Surrogate-model predictions for real and hypothetical materials (not simulated directly)

| Compound | Space group | Case | Method | Work function Φ [eV] |
|---|---|---|---|---|
| CoRu₃Si₄ | Im-3m, no. 229 | (211) facet | ML-DFT (r2SCAN) | 4.81 |